Approximate values from a learned model for materials that may not exist (not first-principles results):

Within ML-DFT-r2SCAN, Y₃Au₅Al₆ in P3, trigonal is found to have a predicted band gap of 0.0 eV. Within ML-DFT-HSE06, Mg₂RuIr₃O₁₂ in Cm, monoclinic is found to have a predicted band gap of 0.0 eV. Within ML-DFT-r2SCAN, Lu3MgCo6Ni2Os2 in R-3 is found to have a plasma frequency of 2.5 eV. Within ML-DFT-HSE06, a (0001) slab of As₂O₅ (diarsenic pentoxide) in P-3, trigonal (from the bulk band edges) is found to have an ionization energy of 10.6 eV. the KNbO₃/Ba₀.₅Pb₀.₅SnO₃ heterojunction, strained to SrTiO₃ (001) was studied in an ML model of a dielectric-dependent hybrid with spin–orbit coupling (remark: this method failed a lab check), where its hole barrier from the first layer into the second equals -0.3 eV. Mn₃(SbO₄)(OH)₄ in Pnma, orthorhombic was studied in ML-r2SCAN+U, where its shear modulus equals 38 GPa. A (11-26) slab of PuO₂ (plutonium(IV) oxide) in R-3m, rhombohedral (from the bulk band edges) was studied in ML-DFT-HSE06, where its ionization energy equals 6.1 eV. AuCu on AlGaAs₂(001) was studied in ML-DFT-r2SCAN, where its interface energy equals 0.7 J/m². Within ML-r2SCAN+rVV10, the (110) surface of GdTh3Zn6Ag2 in Pmm2 is found to have a work function of 3.7 eV. Fm-3m KCl(100) deposited on Cmc2₁ Ag₂GeS₃(010) was studied in ML-r2SCAN+rVV10 with HSE06 band edges, where its valence offset (film less substrate) equals -2.3 eV. Within ML-r2SCAN with HSE06 band edges, Ni₃Si on BeTe(110) (remark: this method failed a lab check) is found to have an electron barrier of 1.6 eV. P-1 HfZrO4(001) [baddeleyite (001)] on R3m CsGeI3(11-20) was studied in ML-r2SCAN+rVV10 with HSE06 band edges, where its valence offset (film less substrate) equals -2.8 eV. Within ML-r2SCAN with HSE06 band edges, Ni on CdS(10-10) (remark: this method failed a lab check) is found to have an electron barrier of 0.2 eV. GdBiFe₂O₆ in Pm, monoclinic was studied in ML-DFT-r2SCAN, where its hole mass equals 1.3 m_e. Within ML-r2SCAN+U, TlSnIrO₆ in P2₁/c, monoclinic (remark: without LO-TO splitting) is found to have a highest zone-center phonon frequency of 727 cm-1. the BaZr₀.₇₅Sn₀.₂₅O₃/BiAl₀.₂₅Sc₀.₇₅O₃ heterojunction, strained to LaGa₀.₅Sc₀.₅O₃ (001) was studied in an ML model of a dielectric-dependent hybrid with spin–orbit coupling (remark: this method failed a lab check), where its electron barrier from the first layer into the second equals -1.0 eV. Within ML-DD-RSH-CAM, H vacancy in C14H6Br4F4I2N6 in P-1 (remark: further charges may be stable) is found to have a transition level above valence band (0/-1) of 3.0 eV. Within an ML model of the study of adsorption in HSE06 (starting from r2SCAN's structures), the (0001) surface of Al3Hg2Ga in P6/mmm is found to have an adsorption energy of H by HSE06 of 0.1 eV. Within ML-DFT-r2SCAN, YRu₂RhMg₄ in R-3m, rhombohedral is found to have a formation energy of -0.2 eV/atom. Na4AlBi2Pt2S4Br9 in C2/m was studied in ML-DFT-HSE06, where its predicted band gap equals 2.2 eV. A (103) slab of Mg₂Zn₃Ag₄Au₁₅ in I4/mmm, tetragonal was studied in ML-DFT-r2SCAN, where its adsorption energy of H by r2SCAN equals 0.0 eV. Within ML-r2SCAN+rVV10, a (101) slab of Ce₂CoSe₄ in P2₁, monoclinic is found to have an ionization energy of 4.8 eV. Within ML-DFT-r2SCAN, a-SiO₂ with a Be₃Ti metal gate (remark: a learned potential made the glass; this method failed a lab check) is found to have an effective work function of 3.8 eV. Within ML-r2SCANh, BaEuF5 in C2/c is found to have a static dielectric constant of 11.